Machine-learning estimates, not calculations

ML-predicted HSE06 run on 4H-SiC (P63mc), Fe on Si's site next to interstitial C (remark: shallow levels aren't counted) finished: transition level above valence band (-1/-2) = 2.89 eV
surrogate HSE06 run on A-type lanthanum oxide, nitrogen at the oxygen position complexed with carbon at the lanthanum position (remark: shallow levels aren't counted) finished: transition level above valence band (+5/+4) = 1.55 eV